Estimates for ideal, clean interfaces

According to surrogate r2SCAN+rVV10, Pt$_{2}$Si(101) with a Cd(0001) overlayer has a work of separation (WoS) of 2.08 J m-2.
At the surrogate r2SCAN+rVV10 level, Ti$_{5}$Te$_{4}$(110) with a TaSb$_{2}$(20$\bar{1}$) overlayer shows a work of separation (WoS) of 1.02 J m-2.
According to surrogate r2SCAN+rVV10, PdCu$_{3}$(100) with a Nb$_{3}$Sn(100) overlayer has a work of separation (WoS) of 3.64 J m-2.
At the surrogate r2SCAN+rVV10 level, GaP(110) with a BaZrO$_{3}$(100) overlayer shows a work of separation (WoS) of 0.72 J m-2.
According to surrogate r2SCAN+rVV10, Cu$_{2}$ZnSiS$_{4}$(010) with a Cr$_{5}$B$_{3}$(112) overlayer (remark: this method failed a lab check: work of separation) has a work of separation (WoS) of 2.41 J m-2.
At the surrogate r2SCAN+rVV10 level, Pt$_{3}$Ge$_{2}$(101) with a Pt$_{2}$Si$_{3}$(0001) overlayer shows a work of separation (WoS) of 2.19 J m-2.
At the surrogate r2SCAN+rVV10 level, Cmce Ga(100) on P63/mmc Hf2S(0001) shows a work of separation (WoS) of 3.35 J m-2.
At the surrogate r2SCAN+rVV10 level, ZnSb$_{2}$O$_{6}$(100) with a TaB(010) overlayer (remark: this method failed a lab check: work of separation) shows a work of separation (WoS) of 4.39 J m-2.
According to surrogate r2SCAN+rVV10, BaSnO$_{3}$(100) with a cubic CuI(100) overlayer has a work of separation (WoS) of 0.78 J m-2.
According to surrogate r2SCAN+rVV10, Ti$_{5}$Si$_{3}$(10$\bar{1}$1) with an Ir$_{3}$Si(110) overlayer has a work of separation (WoS) of 6.14 J m-2.
At the surrogate r2SCAN+rVV10 level, ScAlN$_{2}$(110) [wurtzite (10-10)] with a tetragonal MoO$_{2}$(100) overlayer (remark: this method failed a lab check: work of separation) shows a work of separation (WoS) of 2.24 J m-2.
At the surrogate r2SCAN+rVV10 level, Cu$_{2}$O(110) with a TiAlN$_{2}$(001) [rock salt (100)] overlayer (remark: this method failed a lab check: work of separation) shows a work of separation (WoS) of 2.52 J m-2.
At the surrogate r2SCAN+rVV10 level, TiO$_{2}$(101) [I4$_{1}$/amd] with a ZrSi(001) overlayer (remark: this method failed a lab check: work of separation) shows a work of separation (WoS) of 2.05 J m-2.
At the surrogate r2SCAN+rVV10 level, CoPt(001) with a Co$_{2}$FeGa(100) overlayer shows a work of separation (WoS) of 4.95 J m-2.
At the surrogate r2SCAN+rVV10 level, P63/mmc Os(0001) on P-6m2 LiPd(0001) shows a work of separation (WoS) of 4.06 J m-2.
According to surrogate r2SCAN+rVV10, Im-3m Cs(100) on P4/nmm LaOCl(001) (remark: this method failed a lab check: work of separation) has a work of separation (WoS) of 0.26 J m-2.